These calculated values have been blurred a little, so none is exact

{"formula": "BeO", "sg": "P63mc", "case": "Si migration by the interstitial mechanism, wurtzite, charge +4", "xc": "approximate DFT-r2SCAN", "remark": "In r2SCAN another form that isn't compact lies up to 0.5 eV below the one that the barrier counts from", "migration barrier in the (0 0 1) plane [eV]": 2.9}
{"formula": "3C-SiC", "case": "O(C)–N(C) pair", "xc": "approximate DFT-HSE06", "transition level ε(3+/2+) measured from the VBM [eV]": 1.67}
{"formula": "hexagonal La2O3", "sg": "P-3m1", "case": "Hf on La's site next to Zr on La's site", "xc": "approximate DFT-HSE06", "remark": "a level of Hf_La(0) may be missing; a level of Zr_La(0) may be missing", "complex binding energy (neutral defects, energy released on pairing) [eV]": 1.34}
{"formula": "tetragonal TiSrO₃", "sg": "I4/mcm", "case": "Mg(Ti)–F(O) pair", "xc": "approximate DFT-HSE06", "remark": "sensitive to the host's soft mode; the perfect host can distort, which the reference lacks; the host may rearrange around Mg_Ti(0)", "complex binding energy (neutral defects, energy released on pairing) [eV]": 2.24}
{"formula": "AlAs", "sg": "F-43m", "case": "Br migration by the interstitial mechanism, zinc-blende, charge +1", "xc": "approximate DFT-HSE06", "three-dimensional migration energy [eV]": 1.13}
{"formula": "bixbyite Y₂O₃", "case": "interstitial arsenic (Asᵢ) diffusion, triply positive", "xc": "approximate DFT-r2SCAN", "three-dimensional migration energy [eV]": 2.4}
{"formula": "α-quartz GeO₂", "case": "interstitial nickel (Niᵢ) diffusion, singly positive, unpaired electrons: 1", "xc": "approximate DFT-HSE06", "migration barrier height along [0 0 1] [eV]": 0.1}
{"formula": "bixbyite In₂O₃", "sg": "Ia-3", "case": "Hᵢ–Si(In) pair", "xc": "approximate DFT-HSE06", "complex binding energy (Fermi level at the host's own trapped hole's level, energy released on pairing) [eV]": 0.19}
{"formula": "GaN", "case": "Fᵢ–Ge(Ga) pair", "xc": "approximate DFT-HSE06", "remark": "F_i can rearrange into a lower defect", "complex binding energy ((Ge(Ga)–Fᵢ)⁰ from Ge(Ga)⁺ + Fᵢ⁻, energy released on pairing) [eV]": 0.42}
{"formula": "monoclinic ZrO2", "sg": "P21/c", "case": "interstitial O next to interstitial O", "xc": "approximate DFT-HSE06", "remark": "O_i–O_i(0) is lower with its parts further apart", "complex binding energy ((Oᵢ–Oᵢ)⁰ from Oᵢ⁰ + Oᵢ⁰, energy released on pairing) [eV]": -0.6}
{"formula": "rutile SnO₂", "sg": "P4₂/mnm", "case": "In(Sn)–Al(Sn) pair", "xc": "approximate DFT-HSE06", "transition level ε(0/-) measured from the VBM [eV]": 1.06}
{"formula": "monoclinic Ga₂O₃", "case": "Mg(Ga)–Be(Ga) pair", "xc": "approximate DFT-HSE06", "transition level ε(-/2-) measured from the VBM [eV]": 1.62}
{"formula": "zincblende ZnS", "case": "Hᵢ–Cl(S) pair", "xc": "approximate DFT-HSE06", "complex binding energy ((Cl(S)–Hᵢ)⁰ from Cl(S)⁺ + Hᵢ⁻, energy released on pairing) [eV]": 0.9}
{"formula": "HfZrO4", "sg": "Pc", "case": "Al on Hf's site next to W on Hf's site, an ordered alloy", "xc": "approximate DFT-HSE06", "complex binding energy (neutral defects, energy released on pairing) [eV]": 3.04}
{"formula": "GaP", "sg": "F-43m", "case": "Zr migration by the interstitial mechanism, zinc-blende, charge 0, unpaired electrons: 2", "xc": "approximate DFT-r2SCAN", "three-dimensional migration energy [eV]": 1.55}
{"formula": "CuAu-type In₀.₅Ga₀.₅As", "case": "V(As)–S(As) pair, compositionally ordered alloy", "xc": "approximate DFT-HSE06", "transition level ε(2+/0) measured from the VBM [eV]": 0.5}
{"formula": "h-BN", "sg": "P63/mmc", "case": "B on N's site next to interstitial H", "xc": "approximate DFT-HSE06", "complex binding energy ((B(N)–Hᵢ)⁻ from B(N)⁰ + Hᵢ⁻, energy released on pairing) [eV]": 2.66}
{"formula": "orthorhombic YF₃", "case": "interstitial argon (Arᵢ) diffusion, net charge 0", "xc": "approximate DFT-r2SCAN", "remark": "In r2SCAN another form that isn't compact lies up to 0.2 eV below the one that the barrier counts from", "migration barrier height along [0 1 0] [eV]": 0.25}
{"formula": "tungstenite (WS₂)", "sg": "P6₃/mmc", "case": "V(W)–Ta(W) pair", "xc": "approximate DFT-HSE06", "complex binding energy (neutral defects, energy released on pairing) [eV]": 0.2}
{"formula": "o-HfO₂", "sg": "Pca2₁", "case": "C(O)–C(O) pair", "xc": "approximate DFT-HSE06", "remark": "a level of C_O–C_O may be missing", "complex binding energy (Fermi level in the middle of the gap, energy released on pairing) [eV]": 5.71}
{"formula": "θ-Al₂O₃", "case": "interstitial gallium (Gaᵢ) diffusion, singly positive", "xc": "approximate DFT-HSE06", "migration barrier height along [0 1 0] [eV]": 0.77}
{"formula": "sinoite (Si₂N₂O)", "case": "P(Si)–C(N) pair", "xc": "approximate DFT-HSE06", "complex binding energy (Fermi level in the middle of the gap, energy released on pairing) [eV]": 1.49}
{"formula": "zircon-type HfSiO₄", "case": "interstitial arsenic (Asᵢ) diffusion, triply positive", "xc": "approximate DFT-HSE06", "three-dimensional migration energy [eV]": 1.34}
{"formula": "InP", "case": "Cd(In)–C(P) pair", "xc": "approximate DFT-HSE06", "remark": "C_P–Cd_In can rearrange into a lower defect", "transition level ε(-/2-) measured from the VBM [eV]": 0.49}
{"formula": "Ge", "case": "interstitial argon (Arᵢ) diffusion, net charge 0", "xc": "approximate DFT-r2SCAN", "three-dimensional migration energy [eV]": 0.85}
{"formula": "cubic diamond (C)", "case": "Hᵢ–Si(C) pair", "xc": "approximate DFT-HSE06", "complex binding energy ((Si(C)–Hᵢ)⁻ from Si(C)⁰ + Hᵢ⁻, energy released on pairing) [eV]": -0.18}
{"formula": "ZnGaInO₄", "sg": "P2/m", "case": "V(Ga)–W(In) pair, compositionally ordered alloy", "xc": "approximate DFT-HSE06", "remark": "W_In–v_Ga(0) can rearrange into a lower defect; W_In–v_Ga can rearrange into a lower defect; the host may rearrange around v_Ga(0); v_Ga can rearrange into a lower defect", "complex binding energy (neutral defects, energy released on pairing) [eV]": 6.32}
{"formula": "GaAs", "case": "V(As)–Te(As) pair", "xc": "approximate DFT-HSE06", "remark": "Te_As–v_As can rearrange into a lower defect; v_As can rearrange into a lower defect", "complex binding energy ((Te(As)–V(As))²⁺ from Te(As)⁺ + V(As)⁺, energy released on pairing) [eV]": 0.18}
{"formula": "AlN", "case": "V(Al)–Be(Al) pair", "xc": "approximate DFT-HSE06", "remark": "Be_Al–v_Al(+2) can rearrange into a lower defect; the host may rearrange around Be_Al–v_Al(+2); Be_Al–v_Al(+1) can rearrange into a lower defect; the host may rearrange around Be_Al–v_Al(+1); Be_Al–v_Al can rearrange into a lower defect", "transition level ε(2+/+) measured from the VBM [eV]": 0.79}
{"formula": "ZnO", "case": "Cu(Zn)–Al(Zn) pair", "xc": "approximate DFT-HSE06", "transition level ε(+/0) measured from the VBM [eV]": 2.15}
{"formula": "bulk 2H-WSe₂", "case": "interstitial lithium (Liᵢ) diffusion, singly positive", "xc": "approximate DFT-r2SCAN", "migration barrier in the (0 0 1) plane [eV]": 0.5}
{"formula": "alpha-quartz SiO2", "sg": "P3221", "case": "B on Si's site next to interstitial Na", "xc": "approximate DFT-HSE06", "transition level ε(+/0) measured from the VBM [eV]": 1.28}